Machine-learning estimates, not calculations

When a FeCo(110)/La₂TiO₅(001) stack is calculated with ML-estimated r2SCAN+rVV10 (remark: this method failed a lab check: work of separation), the work of separation is 1.48 J/m². When Os(0001) in contact with Ta-terminated Ta₂AlC(0001) is calculated with ML-estimated r2SCAN+rVV10 (remark: this method has passed no lab check, and failed one on pairs that react), the work of separation is 6.06 J/m². When CuAu(101) in contact with Al-terminated Ti₂AlC(0001) is calculated with ML-estimated r2SCAN+rVV10 (remark: this method has passed no lab check, and failed one on pairs that react), the work of separation is 2.84 J/m². We ran ML-estimated r2SCAN+rVV10 on Fd-3m YNi2(111) on Fd-3m PrMg2(100) and found that its work of separation is 2.5 J/m². When a Pt(100)/NdScO₃(100) stack is calculated with ML-estimated r2SCAN+rVV10 (remark: this method failed a lab check: work of separation), the work of separation is 2.09 J/m². We ran ML-estimated r2SCAN+rVV10 on Rh(001) in contact with Pd₂Si(10−11) (remark: this method has passed no lab check, and failed one on pairs that react) and found that its work of separation is 3.8 J/m². We ran ML-estimated r2SCAN+rVV10 on a Zr₂Si(101)/Pd₂Si(10-10) stack and found that its work of separation is 3.76 J/m². When a NdOCl(001)/WS₂(0001) stack is calculated with ML-estimated r2SCAN+rVV10, the work of separation is 0.23 J/m².